Estimated by a model fitted to DFT

estimated r2SCAN+rVV10 predicts that P-421c Pd4Se(100) on P21/m ZrTe3(001) has a work of separation of 1.7 J m⁻².

estimated r2SCAN+rVV10 gives a CsCl-type NdCd (110)/hexagonal VB2 (10-12) stack a work of separation of 3 J m⁻².

estimated r2SCAN+rVV10 gives a rhombohedral BaSnF6 (01-12)/rhombohedral Ga2O3 (10-11) stack a work of separation of 1.1 J m⁻².

estimated r2SCAN+rVV10 predicts that a tetragonal AgLaOS (102)/cubic InP (110) stack has a work of separation of 0.8 J m⁻².

estimated r2SCAN+rVV10 predicts that a rhombohedral Bi (01-12)/orthorhombic Co2Si (100) stack has a work of separation of 2.6 J m⁻².

estimated r2SCAN+rVV10 gives Pa-3 PdAs2(110) on Pnma SrGd2O4(001) (remark: this method failed a lab check: work of separation) a work of separation of 0.8 J m⁻².

estimated r2SCAN+rVV10 gives a hexagonal Ru (0001)/cubic KBr (100) stack (remark: this method failed a lab check: work of separation) a work of separation of 0.5 J m⁻².

estimated r2SCAN+rVV10 predicts that a hexagonal LaGa2 (10-12)/orthorhombic LaAsTe (101) stack (remark: this method failed a lab check: work of separation) has a work of separation of 1 J m⁻².